Q: What does ML-r2SCAN+rVV10 give for a-Ti-Nb-Pb-O (cation ratio Ti:Nb:Pb = 87:11:2) (remark: a learned potential made the glass)?
A: The volumetric mass density is 4.16 g/cm³.

Task: estimate the ML-r2SCAN+rVV10 result for a-Al40.8Mg1.3O48.6N9.3 (remark: a learned potential made the glass).
Answer: volumetric mass density 3.12 g/cm³